Learned estimates of DFT results for possibly hypothetical materials (not simulated directly):

CaY2Te4 (#12) | ML-r2SCAN | hole mass 0.5 m_e
CaPb2O2I2 (#12) | ML-r2SCAN+rVV10 | hole mass 1.3 m_e
C9H11ClN2O (#2) | ML-r2SCAN+rVV10 | hole mass 8 m_e
CsDyS2 (R-3m) | ML-r2SCAN+rVV10 | hole mass 0.9 m_e
KBaMnCl6 (#15) | ML-r2SCAN+U+rVV10 | hole mass 11 m_e
C7H15F6N2O2P (#4) | ML-r2SCAN+rVV10 | hole mass 15 m_e
La3InO6 (Cmc21) | ML-r2SCAN | hole mass 4 m_e
Ag3IrF7 (Cm) | ML-r2SCAN+rVV10 | hole mass 6 m_e
Ga4GeSb2S (#9) | ML-r2SCAN, averaged at 300 K, over all directions | mean hole mass 0.3 mₑ
CuMg30NiO32 (#123) | ML-r2SCAN+U | hole mass 14 m_e
Li5Ti4CuO13 (#1) | ML-r2SCAN | hole mass 5 m_e
Sc16W15N48S (#40) | ML-r2SCAN | hole mass 2.6 m_e
Li12Ga3AgF22 (#12) | ML-r2SCAN | hole mass 25 m_e
Cs6LaNbSn5I6F17 (#12) | ML-r2SCAN+rVV10 | hole mass 19 m_e
Sr4AsSe2Br (I4/mmm) | ML-r2SCAN+rVV10 | hole mass 0.6 m_e
sodium calcium orthophosphate (#33) | ML-r2SCAN | hole mass 8 m_e
C10H13NO4 (#148) | ML-r2SCAN+rVV10 | hole mass 11 m_e
CaZnAs2IrF14 (#4) | ML-r2SCAN+rVV10 | hole mass 24 m_e
CsK2InCl6 (#146) | ML-r2SCAN+rVV10 | hole mass 22 m_e
C16Cl18FPO2 (#5) | ML-r2SCAN+rVV10 | hole mass 10 m_e
C8H6O5Pb (P21/c) | ML-r2SCAN+rVV10 | hole mass 4 m_e
Ca2Sn3O8 (#12) | ML-r2SCAN | hole mass 5 m_e
C8H12Cl6S4 (#14) | ML-r2SCAN+rVV10 | hole mass 7 m_e
Ba3MnUS6 (#167) | ML-r2SCAN+rVV10 | hole mass 5 m_e
HgHF3 (#14) | ML-r2SCAN | hole mass 4 m_e
sodium metaplumbate (#166) | ML-r2SCAN | hole mass 5 m_e
K2CdAs2O7 (#15) | ML-r2SCAN | hole mass 4 m_e
ZnNbO3F (#11) | ML-r2SCAN+U | hole mass 4 m_e
K2Rb4Li6Se3O3 (#8) | ML-r2SCAN+rVV10 | hole mass 2.9 m_e
SrSnGeO5 (#15) | ML-r2SCAN | hole mass 3.2 m_e
C14H10Zn2S2 (#2) | ML-r2SCAN+rVV10 | hole mass 4 m_e
MgTi4O9 (#85) | ML-r2SCAN | hole mass 5 m_e